These calculated values have been blurred a little, so none is exact

A nearest-neighbor pair of substitutional Zr on the Hf sublattice and a F_O substitution in baddeleyite-type HfO2 was studied in approximate HSE06, where its fixed-charge binding energy (q = +1) equals 0.01 eV.

A complex of one Ge atom in place of a host Ga atom and a single C atom replacing Ga at nearest-neighbour separation in wurtzite GaN was studied in approximate HSE06, where its neutral-state association energy equals 0.04 eV.

Within approximate HSE06, a nearest-neighbor pair of a Ta_Hf substitution and N in place of one O atom in Hf0.5Zr0.5O2 in hafnia's polar orthorhombic form, with Hf and Zr in alternate (001) planes is found to have a stabilization energy of the pair in N_O(+3) + Ta_Hf(+1) → N_O–Ta_Hf(+4) of -0.2 eV.

The N_O substitutional defect in the first coordination shell of a single Mo atom replacing In in bixbyite In2O3 was studied in approximate HSE06, where its binding energy (positive if they attract) (Mo_In(+2) + N_O(0) → Mo_In–N_O(+2)) equals 2.19 eV.

Within approximate HSE06, a vacancy of Si next to interstitial H in silicon is found to have a binding energy of the +1 complex of 1.56 eV.

The 1NN complex of the N_O substitutional defect with the Ga-on-Zr substitution in monoclinic ZrO2 was studied in approximate HSE06, where its binding energy of the pair in charge state +3 equals 2.8 eV.

Within approximate HSE06, the first-neighbour pair formed by the Al_Si substitutional defect and the O-on-C substitution in zinc-blende SiC is found to have a complex binding energy, Al_Si(-1) + O_C(+2) → Al_Si–O_C(+1) of 2.06 eV.

The Bi_Ge-P_Ge complex in Ge-I was studied in approximate HSE06, where its defect-pair binding energy for Bi_Ge(+1) + P_Ge(+1) → Bi_Ge–P_Ge(+2) equals -0.16 eV.

The P_Si-O_i pair in β-Si3N4 in P63/m was studied in approximate HSE06 (remark: the host may rearrange around P_Si–O_i(-3); some electrons of P_Si(-3) may be the host's own; the host may rearrange around O_i(-2)), where its pair binding energy for a Fermi level at the conduction band's bottom equals -1.14 eV.